Estimates, from a fitted model

Table. ML-estimated Debye temperature [K].
CaSc2Rh2 271
SrCu2As1.9Sb0.1 251
CrPdPt2 intermetallic 294
Nb0.9Ta0.1 intermetallic (Im-3m) 261
ordered Nb2Ta4Re 271
CaP2 (calcium phosphide) 401
LuCu4Ge (lutetium copper germanide) 304
CuTeV2 282
LaSr0.6Ba0.4NiO4 374
Re3Ge6.8Ga0.2 429
LiHfGe (lithium hafnium germanide) 329
SrNi3P (strontium nickel phosphide) 295
Fe0.7Pt0.3Se0.963 (iron platinum selenide) (P4/nmm) 202
Ga3NiAu intermetallic 254
Mn5B2As 513
AlAu intermetallic 252